Surrogate-model predictions

We ran surrogate HSE06 on Ni at an interstitial site adjacent to the Zr-on-Hf substitution in monoclinic HfO2 (P21/c) and found that its defect-pair binding energy for Zr_Hf(0) + Ni_i(-2) → Zr_Hf–Ni_i(-2) is 0.34 eV.
When a complex of scandium replacing a titanium atom and an extra, interstitial copper atom in rutile TiO2 is calculated with ML-predicted HSE06 (remark: shallow levels aren't counted), the (+3/+2) level measured from the valence band maximum is 0.19 eV.
When the C-on-O substitution as a nearest neighbour of one Mn atom in place of a host La atom in hexagonal La2O3 (P-3m1) is calculated with ML-estimated HSE06, the binding energy (positive if they attract) (between neutral defects) is 2.51 eV.
We ran surrogate HSE06 hybrid DFT on a vacancy of Ge next to interstitial vanadium (V, which isn't a vacancy) in zinc-blende SiGe (F-43m) (an ordered alloy) and found that its E_b for neutral defects (energy released on pairing) is 2.95 eV.